Provenance: each value below was estimated by a machine-learned model emulating the named method, and none was calculated or measured. Some random noise has been added.

Within the ML-predicted HSE06 approximation, the defect-defect binding energy for the first-neighbour pair formed by an extra H atom on the monolayer and one Ca atom in place of a host Mo atom in monolayer MoS2 (remark: all defects neutral) takes the value 2.00 eV.
The neutral-state binding energy for the nearest-neighbour pair of O on the As sublattice and one Sc atom in place of a host Ga atom in InGaAs2 (P-4m2), according to ML-predicted HSE06, is 1.4 eV.
ML-predicted HSE06 binding energy for Sb at a site normally held by Ga and the Cr_i defect side by side in In0.5Ga0.5As, with In and Ga in alternate (001) planes (the real alloy is mostly random) (remark: all defects neutral): about 0.8 eV.
For reference, the ML-predicted HSE06 binding energy (energy released when two neutral defects form a neutral pair) for an adsorbed Sc atom as a nearest neighbour of a vacant W site in monolayer WSe2 is 6.0 eV.
Modelling the C adatom directly beside an extra O atom on the monolayer in monolayer MoSe2 with ML-predicted HSE06, one finds that the defect binding energy (pair and separate parts all uncharged, positive means bound) is 3.51 eV.
With ML-predicted HSE06, the binding energy (separated minus paired, all defects neutral) for Cr on the Ca sublattice as a nearest neighbour of a vacant F site in CaF2 is about 0.17 eV.
As for one Si atom in place of a host O atom and a single Au interstitial side by side in monoclinic ZrO2, the association energy (energy released on pairing, with all species neutral) with ML-predicted HSE06 comes out at about 1.5 eV.
We consider one Cu atom in place of a host Sn atom with the P_Sn substitutional defect as its nearest neighbour in SnO, for which the ML-predicted HSE06 pair binding strength (energy by which the neutral pair lies below its separate neutral constituents) is 0.79 eV.
The value we adopt for the ML-predicted HSE06 defect-defect binding energy of a complex of substitutional Cu on the Ge site and the O monovacancy at nearest-neighbour separation in rutile GeO2 (remark: all defects neutral) is about 3.88 eV.
For the complex binding energy (sum of the two neutral formation energies minus that of the neutral pair) of the first-neighbour pair formed by a vacancy left by a missing Hf atom and substitutional La on the Si site in hafnon, HfSiO4, ML-predicted HSE06 yields about 3.8 eV.
In the ML-predicted HSE06 description of substitutional Re on the Al site directly beside a single P atom replacing O in rhombohedral LaAlO3, the binding energy (neutral pair relative to its separate neutral parts, positive if bound) is 1.66 eV.
Modelling the 1NN complex of Ba substituting for Al with C substituting for As in AlAs with ML-predicted HSE06, one finds that the neutral binding energy (referenced to the two isolated neutral defects, positive if pairing is favoured) is 0.7 eV.
Entry for Br on the F sublattice and the Nb_i defect on neighbouring sites in fluorite CaF2: ML-predicted HSE06 binding energy (separated minus paired, all defects neutral) = -0.53 eV.
For the nearest-neighbour pair of one S atom in place of a host O atom and Te on the O sublattice in α-Al2O3, ML-predicted HSE06 gives the neutral-pair binding energy as -0.54 eV.
As for a defect pair in monoclinic HfO2 with the Ru_i defect next to the Nb interstitial, the neutral-pair binding energy with ML-predicted HSE06 comes out at 1.2 eV.
The ML-predicted HSE06 functional places the neutral binding energy (referenced to the two isolated neutral defects, positive if pairing is favoured) for the Al_Sr substitutional defect and S at an interstitial site in adjacent positions in the tetragonal SrTiO3 lattice at 3.76 eV.
